Cs$_{4}$Re$_{6}$S$_{13}$ [C2/c] by ML-r2SCAN and r2SCAN+rVV10 => high-frequency dielectric constant ε$_{∞}$ 6.32